Estimated by a model fitted to DFT

estimated r2SCAN+rVV10 predicts that ε-GaSe (0001) covered by body-centered tetragonal In (001) (remark: this method failed a lab check: work of separation) has a W_sep of 0.34 J/m^2. estimated r2SCAN+rVV10 gives cubic CdSe (111)A covered by cubic FeNi3 (111) (remark: this method failed a lab check: work of separation) a W_sep of 1.67 J/m^2. estimated r2SCAN+rVV10 predicts that TaN (10-11) (P-6m2) covered by tetragonal Ta2Si (211) has a W_sep of 4.56 J/m^2. estimated r2SCAN+rVV10 predicts that Cmcm YSi(010) on Fm-3m Ir(110) has a W_sep of 4.83 J/m^2. estimated r2SCAN+rVV10 gives orthorhombic PdS2 (001) covered by AlB2-type YSi2 (10-10) (remark: this method failed a lab check: work of separation) a W_sep of 0.8 J/m^2. estimated r2SCAN+rVV10 gives Ag(111) on Li2SiO3(100) (lithium metasilicate structure) (remark: this method failed a lab check: a work of adhesion's change between two substrates) a W_sep of 0.41 J/m^2. estimated r2SCAN+rVV10 predicts that hexagonal Cr2AlC (0001) covered by cubic ScAl3 (100) has a W_sep of 4.41 J/m^2. estimated r2SCAN+rVV10 gives rhombohedral RbErS2 (0001) covered by hexagonal Hf5Ge3 (0001) (remark: this method failed a lab check: work of separation) a W_sep of 0.78 J/m^2. estimated r2SCAN+rVV10 gives hexagonal Pt2Ge (10-10) covered by monoclinic Ta2Se3 (10-1) a W_sep of 1.03 J/m^2. estimated r2SCAN+rVV10 gives cubic YSb (100) covered by cubic YPd3 (100) a W_sep of 2.4 J/m^2. estimated r2SCAN+rVV10 predicts that Fm-3m HoTe(100) on Pm-3n Nb3Ge(110) has a W_sep of 2.22 J/m^2. estimated r2SCAN+rVV10 predicts that hcp Os (0001) covered by cubic LaPt2 (110) has a W_sep of 3.76 J/m^2. estimated r2SCAN+rVV10 predicts that trigonal SiO2 (01-11) covered by rhombohedral LiPb (01-12) (remark: this method failed a lab check: work of separation) has a W_sep of 1.49 J/m^2. estimated r2SCAN+rVV10 gives rhombohedral GaF3 (0001) covered by cubic YPt3 (111) (remark: this method failed a lab check: work of separation) a W_sep of 2.68 J/m^2. estimated r2SCAN+rVV10 gives hexagonal Nb2AlC (0001) covered by tetragonal SrGa4 (103) a W_sep of 3.28 J/m^2. estimated r2SCAN+rVV10 gives hexagonal WC (10-10) covered by bcc Mo (110) a W_sep of 5.78 J/m^2.